glassy strontium hafnium phosphorus oxide (Sr<sub>0.45</sub>Hf<sub>0.3</sub>P<sub>0.25</sub>O<sub>1.675</sub>) by ML-r2SCAN+rVV10 (remark: a learned potential made the glass) → density 5.35 g/cc
SrRh<sub>2</sub>Pb<sub>2</sub> in P4/nmm, no. 129, (100) facet by an ML model of the study of adsorption in HSE06 (starting from r2SCAN's structures) → OH adsorption energy (HSE06) -0.65 eV